Example 2.3. Cu3RbSe5Tm2 has an ML-estimated band gap energy of 1.6 eV.

Cr₃Cu₁.₅Li₀.₅TeS₆ | ML-estimated forbidden gap | 0.80 eV

RbSmCuTe3 -> ML-estimated band gap energy: 0.34 eV

As for Sr₂CuPt₂S₃O₁₆, its ML-estimated bandgap is 2.46 eV.